Machine-learning estimates, not calculations

surrogate r2SCAN+rVV10 run on NaLuS₂ (101̄4) (R3̄m)/LaInO₃ (100) (Pnma) finished: work per unit area to separate the interface into two free surfaces = 1.08 J m-2
surrogate r2SCAN+rVV10 run on Nb (110) (Im3̄m)/CuAu (001) (P4/mmm) finished: work per unit area to separate the interface into two free surfaces = 3.87 J m-2
surrogate r2SCAN+rVV10 run on Pd (100) (Fm3̄m)/ZrSiO₄ (100) (I4₁/amd) (remark: this method failed a lab check: work of separation) finished: work per unit area to separate the interface into two free surfaces = 1.03 J m-2
surrogate r2SCAN+rVV10 run on P42/mnm CoGa3(001) on I-43m Li3NbO4(100) (remark: this method failed a lab check: work of separation) finished: work per unit area to separate the interface into two free surfaces = 0.68 J m-2
surrogate r2SCAN+rVV10 run on ZnIn₂Te₄ (100) (I4̄)/K₂UO₄ (001) (I4/mmm) finished: work per unit area to separate the interface into two free surfaces = 0.24 J m-2
surrogate r2SCAN+rVV10 run on Ta₂C (0001) (P3̄m1)/GaTe (201̄) (C2/m) (remark: this method failed a lab check: work of separation) finished: work per unit area to separate the interface into two free surfaces = 1.32 J m-2
surrogate r2SCAN+rVV10 run on NiB (110) (Cmcm)/LiO (0001) (P6₃/mmc) (remark: this method failed a lab check: work of separation) finished: work per unit area to separate the interface into two free surfaces = 1.09 J m-2
surrogate r2SCAN+rVV10 run on Rh (111) (Fm3̄m)/V₃Sb (100) (Pm3̄n) finished: work per unit area to separate the interface into two free surfaces = 4.67 J m-2
surrogate r2SCAN+rVV10 run on YCu₅ (101̄0) (P6/mmm)/Lu (0001) (P6₃/mmc) finished: work per unit area to separate the interface into two free surfaces = 3.23 J m-2
surrogate r2SCAN+rVV10 run on PtTe₂ (0001) (P3̄m1)/BaSe₃ (101) (P4̄2₁m) (remark: this method failed a lab check: work of separation) finished: work per unit area to separate the interface into two free surfaces = 0.39 J m-2
surrogate r2SCAN+rVV10 run on Ca (111)–Mg-terminated KMgF₃ (001) interface (remark: this method failed a lab check: a work of adhesion's change between two substrates) finished: reversible work per unit area to separate the interface into two free surfaces = 0.41 J m-2
surrogate r2SCAN+rVV10 run on P63/mmc C(0001) on P63/mmc Hf(10-10) finished: work per unit area to separate the interface into two free surfaces = 1.2 J m-2
surrogate r2SCAN+rVV10 run on La (0001) (P6₃/mmc)/Mg₂PN₃ (100) (Cmc2₁) (remark: this method failed a lab check: work of separation) finished: work per unit area to separate the interface into two free surfaces = 1.62 J m-2
surrogate r2SCAN+rVV10 run on Na (110)–Ta-terminated Ta₂N (101̄1) interface (remark: this method has passed no lab check, and failed one on pairs that react) finished: reversible work per unit area to separate the interface into two free surfaces = 1.59 J m-2
surrogate r2SCAN+rVV10 run on MoGe₂ (101) (Pnma)/PtAl (100) (P2₁3) finished: work per unit area to separate the interface into two free surfaces = 2.5 J m-2
surrogate r2SCAN+rVV10 run on LaMg (110) (Pm3̄m)/Ti₂GaC (0001) (P6₃/mmc) finished: work per unit area to separate the interface into two free surfaces = 2.66 J m-2
surrogate r2SCAN+rVV10 run on CoGe₂ (111) (Cmce)/PtIn₂ (111) (Fm3̄m) finished: work per unit area to separate the interface into two free surfaces = 1.52 J m-2
surrogate r2SCAN+rVV10 run on P-3m1 Li2CeN2(0001) on Fm-3m NaI(100) finished: work per unit area to separate the interface into two free surfaces = 0.27 J m-2
surrogate r2SCAN+rVV10 run on MgCu₂ (111) (Fd3̄m)/GeO₂ (011̄1) (P3₁21) (remark: this method failed a lab check: work of separation) finished: work per unit area to separate the interface into two free surfaces = 3.09 J m-2
surrogate r2SCAN+rVV10 run on NiAl (110) (Pm3̄m)/ZnWO₄ (110) (P2/c) (remark: this method failed a lab check: work of separation) finished: work per unit area to separate the interface into two free surfaces = 1.35 J m-2
surrogate r2SCAN+rVV10 run on P (010) (Cmce)/GaN (100) (F4̄3m) finished: work per unit area to separate the interface into two free surfaces = 2.02 J m-2
surrogate r2SCAN+rVV10 run on NbAs₂ (001) (C2/m)/HfO₂ (101) (P4₂/nmc) (remark: this method failed a lab check: work of separation) finished: work per unit area to separate the interface into two free surfaces = 1.42 J m-2
surrogate r2SCAN+rVV10 run on Co₂Si (101) (Pnma)/Ti₅Si₃ (101̄1) (P6₃/mcm) finished: work per unit area to separate the interface into two free surfaces = 4.75 J m-2
surrogate r2SCAN+rVV10 run on Ta (110) (Im3̄m)/Nd (0001) (P6₃/mmc) finished: work per unit area to separate the interface into two free surfaces = 3.01 J m-2